Formula; Space group; Method; 12 component of the elastic stiffness tensor in Voigt notation [GPa]
In2PdPt3Ga4; P-4m2; ML-r2SCAN meta-GGA; 115
Ba3Bi2(CO3)5F2; C2/m; ML-r²SCAN+U; 40
Y2InGa4Sn3; P-4m2; ML-r2SCAN meta-GGA; 56
PtCo4Ge6; I-42m; ML-r2SCAN meta-GGA; 92
WRh3; Pmmn; ML-r2SCAN meta-GGA; 193
hexagonal perovskite Ba3ZnIr2O9; -; ML-r2SCAN meta-GGA; 94
PrTiZn4; Pmma; ML-r2SCAN meta-GGA; 64
ZnSb7As4Au8; C2/m; ML-r2SCAN meta-GGA; 59
Na2GeO3; Cmc21; ML-r2SCAN meta-GGA; 38
Ba3YPt; Cm; ML-r2SCAN meta-GGA; 10
BaCaZrIrS6; Pnma; ML-r2SCAN meta-GGA; 42
SrBaS2; P4/nmm; ML-r²SCAN+rVV10; 41
Mg2TaNbO6; Fm-3m; ML-r2SCAN meta-GGA; 116
CaLaHfScAg4Sn4; P4mm; ML-r2SCAN meta-GGA; 54
LuPdSe; P-62m; ML-r2SCAN meta-GGA; 84
Ba3Cu9SbSe10; C2/m; ML-r²SCAN+rVV10; 36
Pd6Ge2Te; P-62m; ML-r2SCAN meta-GGA; 134
SrCoIrB2; I-4m2; ML-r2SCAN meta-GGA; 84
C18H32CdCl6O8; C2; ML-r²SCAN+rVV10; 8
ScAuGa; P63mc; ML-r2SCAN meta-GGA; 99
Cs3ZrCl6; P2_1/c; ML-r²SCAN+U+rVV10; 14
NiPd3Ge4; Cmce; ML-r2SCAN meta-GGA; 117
CaAg2Al2; P4/nmm; ML-r2SCAN meta-GGA; 41
Cu2Si6Ni9Pd4; P-43m; ML-r2SCAN meta-GGA; 179
ScAu2Si; Cmcm; ML-r2SCAN meta-GGA; 96
Co3S4O10Cl2; C2/m; ML-r²SCAN+U; 26
CaRuCr2O8; F222; ML-r²SCAN+U; 65
CsCoVO4; P6_3; ML-r²SCAN+U; 30
Pu2Ti4Tl3Ir3; P4/mmm; ML-r2SCAN meta-GGA; 79
DyPdPt2; P-6; ML-r2SCAN meta-GGA; 139
Sc6Cu2O; P2_1/c; ML-r2SCAN meta-GGA; 56
RbPrNb2O7; P4/mmm; ML-r2SCAN meta-GGA; 54